Estimated by a model fitted to DFT

* TiAl(101) on TiB(210) (FeB structure): ML-estimated r²SCAN+rVV10 (remark: this method has passed no lab check, and failed one on pairs that react) reversible work per unit area to separate the interface into two free surfaces 4.02 J m-2
* TiRe(110) on β-W(110): ML-estimated r²SCAN+rVV10 work per unit area to separate the interface into two free surfaces 5.73 J m-2
* Im-3m Nb(110) on Pm-3m YbIn(110): ML-estimated r²SCAN+rVV10 work per unit area to separate the interface into two free surfaces 2.77 J m-2
* TiAl(110) on MoSe2(0001): ML-estimated r²SCAN+rVV10 (remark: this method failed a lab check: work of separation) work per unit area to separate the interface into two free surfaces 0.87 J m-2
* I4/mcm Ir3Si(001) on C2221 Y3TaO7(010): ML-estimated r²SCAN+rVV10 (remark: this method failed a lab check: work of separation) work per unit area to separate the interface into two free surfaces 1.64 J m-2
* P63/mcm Y5Ge3(10-10) on I-42d CuInTe2(110): ML-estimated r²SCAN+rVV10 (remark: this method failed a lab check: work of separation) work per unit area to separate the interface into two free surfaces 1.87 J m-2
* Co2MnGa(111) on Na3Sb(10-10): ML-estimated r²SCAN+rVV10 (remark: this method failed a lab check: work of separation) work per unit area to separate the interface into two free surfaces 1.33 J m-2
* Fm-3m Cu(110) on Cmcm ZrSi(001): ML-estimated r²SCAN+rVV10 work per unit area to separate the interface into two free surfaces 3.15 J m-2
* I222 Ag2BaSnSe4(001) on F-43m TiNiSn(110): ML-estimated r²SCAN+rVV10 work per unit area to separate the interface into two free surfaces 1.8 J m-2
* Im-3m Fe(100) on F-43m HfPdSn(100): ML-estimated r²SCAN+rVV10 (remark: this method failed a lab check: work of separation) work per unit area to separate the interface into two free surfaces 3.43 J m-2
* GeS2(001) on CeO2(111): ML-estimated r²SCAN+rVV10 work per unit area to separate the interface into two free surfaces 0.34 J m-2
* Bi2OS2(001) on RuS2(100): ML-estimated r²SCAN+rVV10 work per unit area to separate the interface into two free surfaces 1.25 J m-2
* MgPd(111) on MgTe(10-10): ML-estimated r²SCAN+rVV10 (remark: this method failed a lab check: work of separation) work per unit area to separate the interface into two free surfaces 1.48 J m-2
* NbSe2(0001) on YVO4(100): ML-estimated r²SCAN+rVV10 (remark: this method failed a lab check: work of separation) work per unit area to separate the interface into two free surfaces 0.38 J m-2
* P42/nmc HgI2(001) on I-42m Cu2CdSnTe4(001): ML-estimated r²SCAN+rVV10 work per unit area to separate the interface into two free surfaces 0.29 J m-2
* AuSn(0001) on GeS(001): ML-estimated r²SCAN+rVV10 (remark: this method failed a lab check: work of separation) work per unit area to separate the interface into two free surfaces 0.77 J m-2
* Ni3P(100) on PbS(100): ML-estimated r²SCAN+rVV10 (remark: this method failed a lab check: work of separation) work per unit area to separate the interface into two free surfaces 1.59 J m-2
* RbHoSe2(10-14) on BaTe3(100): ML-estimated r²SCAN+rVV10 work per unit area to separate the interface into two free surfaces 0.4 J m-2
* Sc(0001)/IrSi(011) (MnP type): ML-estimated r²SCAN+rVV10 (remark: this method has passed no lab check, and failed one on pairs that react) reversible work per unit area to separate the interface into two free surfaces 4.59 J m-2
* LaSe(100) on ThTe(100): ML-estimated r²SCAN+rVV10 work per unit area to separate the interface into two free surfaces 1.52 J m-2
* Cu3Al(100) on LuMg(111): ML-estimated r²SCAN+rVV10 work per unit area to separate the interface into two free surfaces 2.54 J m-2
* P63/mmc Dy(0001) on Pmn21 Cu2MgSiS4(010): ML-estimated r²SCAN+rVV10 (remark: this method failed a lab check: work of separation) work per unit area to separate the interface into two free surfaces 1.9 J m-2
* Ga2Se3(010) on NaInS2(10-14): ML-estimated r²SCAN+rVV10 work per unit area to separate the interface into two free surfaces 0.53 J m-2
* ScRh3(100) on PtCoO2(0001): ML-estimated r²SCAN+rVV10 work per unit area to separate the interface into two free surfaces 5.83 J m-2
* Cu(100) on cubic C(111): ML-estimated r²SCAN+rVV10 (remark: this method failed a lab check: work of separation) work per unit area to separate the interface into two free surfaces 3.85 J m-2
* ZrSi2(021) on Nb(111): ML-estimated r²SCAN+rVV10 work per unit area to separate the interface into two free surfaces 4.07 J m-2
* Bi2Al4O9(010) on LiBr(100): ML-estimated r²SCAN+rVV10 work per unit area to separate the interface into two free surfaces 0.25 J m-2
* PdCoO2(0001) on Ti(0001): ML-estimated r²SCAN+rVV10 work per unit area to separate the interface into two free surfaces 7.11 J m-2
* Y2C3(110) on Tc(10-10): ML-estimated r²SCAN+rVV10 work per unit area to separate the interface into two free surfaces 3.08 J m-2
* Pt(001) on Na2O(110) (antifluorite structure): ML-estimated r²SCAN+rVV10 (remark: this method failed a lab check: a work of adhesion's change between two substrates) reversible work per unit area to separate the interface into two free surfaces 1.8 J m-2
* TiB2(10-11) on CaTi2O4(010): ML-estimated r²SCAN+rVV10 work per unit area to separate the interface into two free surfaces 2.12 J m-2
* Fddd RuAl2(001) on Pnma BaCl2(001): ML-estimated r²SCAN+rVV10 work per unit area to separate the interface into two free surfaces 0.57 J m-2